Machine-learning estimates, not calculations

At the ML-estimated r2SCAN+rVV10 level, C2/m Zn2V2O7(110) on P-1 Mg2V2O7(010) shows a separation work of 1.1 J/m².